| crystal | theory | remark | tensile modulus [GPa] |
|---|---|---|---|
| amorphous tantalum bismuth titanium oxide (Ta0.58Bi0.36Ti0.06O2.11) | ML-r2SCAN+rVV10 | a learned potential made the glass | 74 |
| amorphous Co-Fe-Sr (31 at.% Fe and 29 at.% Sr, balance Co) | ML-DFT-r2SCAN | a learned potential made the glass; the modulus is about 15% above a fully relaxed glass's | 45.9 |
| amorphous S-Si-As-Ge (12 at.% Si, 11 at.% As and 6 at.% Ge, balance S) | ML-r2SCAN+rVV10 | a learned potential made the glass | 11.6 |
| amorphous Te-Sb-In-S (21 at.% Sb, 13 at.% In and 6 at.% S, balance Te) | ML-r2SCAN+rVV10 | a learned potential made the glass | 22.1 |
| amorphous Se-Sb-As (22 at.% Sb and 7 at.% As, balance Se) | ML-r2SCAN+rVV10 | a learned potential made the glass | 17.5 |
| amorphous In-La-O (cation ratio In:La = 55:45) | ML-r2SCAN+rVV10 | a learned potential made the glass | 88 |
| amorphous zinc germanium aluminum indium oxide (Zn0.48Ge0.32Al0.11In0.09O1.42) | ML-r2SCAN+rVV10 | a learned potential made the glass | 89 |
| amorphous Sn38Si6Se39Te17 | ML-r2SCAN+rVV10 | a learned potential made the glass | 22.5 |
| amorphous Ga57In18Al17Si8 oxide | ML-r2SCAN+rVV10 | a learned potential made the glass | 114 |
| amorphous Te-Sb-Ge-Y (18 at.% Sb, 15 at.% Ge and 15 at.% Y, balance Te) | ML-r2SCAN+rVV10 | a learned potential made the glass | 27.8 |
| amorphous Si63Al29Mo4Mg4 oxide | ML-r2SCAN+rVV10 | a learned potential made the glass | 77 |
| amorphous Co47Nb39Ta14 oxide | ML-r2SCAN+rVV10 | a learned potential made the glass | 82 |
| amorphous gallium zinc germanium oxide (Ga0.45Zn0.29Ge0.26O1.485) | ML-r2SCAN+rVV10 | a learned potential made the glass | 91 |
| amorphous AlHfSiZrON (19.98 at.% Al, 16.79 at.% Hf, 2.4 at.% Si, 0.8 at.% Zr, 40.22 at.% O and 19.81 at.% N) | ML-r2SCAN+rVV10 | a learned potential made the glass | 165 |
| amorphous Ga-Si-Se (37 at.% Si and 17 at.% Se, balance Ga) | ML-r2SCAN+rVV10 | a learned potential made the glass | 83 |
| amorphous Hf81Mg12Y7 oxide | ML-r2SCAN+rVV10 | a learned potential made the glass | 147 |